Estimates, from a fitted model

Columns: ML-estimated polycrystalline bulk modulus [gigapascals]; ML-estimated heat of formation [eV/atom]
O2Pb5 is 37, -0.58
ZrCO3 is 120, -2.60
Cu1.4Ag0.6S is 65, -0.22
Bi2O9PbSb2 is 100, -1.47
Mg2SiS4 is 60, -1.37
ErZn3 is 79, -0.40
GdPd2.97Hg0.03B0.44 is 140, -0.80
BiPd3SeCl7 is 26, -0.74